Estimated by a model fitted to DFT

w-aluminum nitride, manganese–sodium complex (Mnᵢ–Na(Al)) by ML-predicted HSE (remark: shallow levels aren't counted) → (+1/0) CTL below the CBM 4.08 eV
4H-SiC [P63mc], P on Si's site next to Pd on C's site by ML-estimated HSE (remark: shallow levels aren't counted) → (+1/0) CTL below the CBM 1.74 eV
HfZrO₄ (HZO) [Pc], magnesium–indium complex (Mg(Zr)–In(Zr)), ordered arrangement of the alloy atoms by ML-estimated HSE (remark: shallow levels aren't counted) → (-1/-3) CTL below the CBM 4.04 eV